compound & space group & functional & interband ε2 (0.75 eV) \\
\hline
VCoNiCu & Pc & ML-DFT (r2SCAN) & 51 \\
V11Rh & Immm & ML-DFT (r2SCAN) & 40 \\
La2Au3Sb & Fmmm & ML-DFT (r2SCAN) & 31 \\
Y8CP3Te4 & C2/m & ML-DFT (r2SCAN) & 2.4 \\
EuHgPb & P63mc & ML-DFT (r2SCAN) & 27 \\
La2Co2Sn & Cmmm & ML-DFT (r2SCAN) & 34 \\
W3Al2GeSn3 & C2 & ML-DFT (r2SCAN) & 16 \\
Hf2ZrTa6Ga3Ru12 & P4/mmm & ML-DFT (r2SCAN) & 24 \\
Zr12Co4Si6Ge5Bi3 & P-6m2 & ML-DFT (r2SCAN) & 33 \\
La2Pd3AuAs4 & P-4m2 & ML-DFT (r2SCAN) & 42 \\
La4Rh3Ge & Pmm2 & ML-DFT (r2SCAN) & 39 \\
Sn3CuLa2N & Fd-3m & ML-DFT (r2SCAN) & 38 \\
Ca4Bi3 & R-3m & ML-r²SCAN+rVV10 & 10 \\
Au5Ga2Sn2 & P-1 & ML-DFT (r2SCAN) & 78 \\
ScAgZn14 & Amm2 & ML-DFT (r2SCAN) & 92 \\
Mn3FeCo2Sb8P4 & P2/m & ML-r²SCAN+rVV10 & 21 \\
La2MgAl3 & R-3m & ML-DFT (r2SCAN) & 50 \\
MgIn2Ga2 & I4/mmm & ML-DFT (r2SCAN) & 51 \\
Hf2Ga10Si3SnRh4 & Pm & ML-DFT (r2SCAN) & 35 \\
Sr2MgCo3Ga4 & P-4m2 & ML-DFT (r2SCAN) & 46 \\
Y4OFe3 & Pm-3m & ML-DFT (r2SCAN) & 29 \\
Sn3IrPd2 & P4/mmm & ML-DFT (r2SCAN) & 40 \\
Be5HfIr5 & C2/m & ML-DFT (r2SCAN) & 34 \\
Au2NiS4 & C222 & ML-DFT (r2SCAN) & 10 \\
Nb6WIr & Pm-3 & ML-DFT (r2SCAN) & 78 \\
Ta3NbZn6Pd16 & Pbam & ML-DFT (r2SCAN) & 49 \\
Pt3Zn8 & C2/m & ML-DFT (r2SCAN) & 43 \\
Ca12La4Ce45Y15Sc4 & Amm2 & ML-DFT (r2SCAN) & 60 \\
Ba2Na3Sc3H2Se6 & R3m & ML-r²SCAN+rVV10 & 5.0 \\
OCuMg6 & Pmm2 & ML-DFT (r2SCAN) & 50 \\
Sr2AsBi4 & I4/mmm & ML-r²SCAN+rVV10 & 44 \\
GdMg3Ta3Sn3 & P6/mmm & ML-DFT (r2SCAN) & 31 \\